MgSe0.6875Te0.3125/GaSb on InAs(001) | ML-HSE06 + spin-orbit coupling (remark: this method failed a lab check) | valence band lineup (MgSe0.6875Te0.3125 measured from GaSb): -1.84 eV
Mo (Im-3m), dilute Sn solute | ML-r²SCAN | solution energy relative to the elemental solute: 0.58 eV
CoSn2/InGaP2(110) contact | ML-r²SCAN | γ_int: 0.65 J m-2
ZnYPO (No. 129), neutral V_{P} defect, P-rich | ML-r²SCAN | ΔE_f: 2.68 eV
GeIr2O5 (No. 26) | ML-r²SCAN | shear modulus μ: 87 GPa
NaRb2AsS4 (No. 2), (011) slab, from the bulk band edges | ML-r2SCAN+rVV10 | ionisation energy: 4.73 eV
a-Si0.6Al0.4O1.29N0.34 | ML-r²SCAN (remark: a learned potential made the glass) | static relative permittivity: 6.45
Zr (No. 194), dilute Bi dopant | ML-r²SCAN | solution energy relative to the elemental solute: -0.94 eV
HgZnS2 (mercury zinc sulfide) (No. 115) | ML-r²SCAN | optical permittivity ε_opt: 7.11
Os8AgZnSc3Y3 (No. 229) | ML-r²SCAN | compression modulus: 172 GPa
Ba3La2Sb4 (barium lanthanum antimonide) (No. 146) | ML-r²SCAN | r2SCAN-calculated ε_inf: 11.8
CoSbO4 (No. 12) | ML-r2SCAN+U | E_form: -1.33 eV/atom
Lu2Te3 (lutetium telluride) (No. 70), (111) slab | ML-r2SCAN+rVV10 | ionisation energy: 5.21 eV
SnGeF4 (Aem2) | ML-r2SCAN+rVV10 | m_e*: 0.97 m₀
Mg5CBi2 (I-4m2), (102) surface | ML-r²SCAN | surface formation energy: 0.63 J m-2
Zr2N2S (No. 71), V_{S} defect | ML-r2SCAN with HSE06 band edges (remark: further charges may be stable) | (0/−) acceptor level above the valence band: 2.52 eV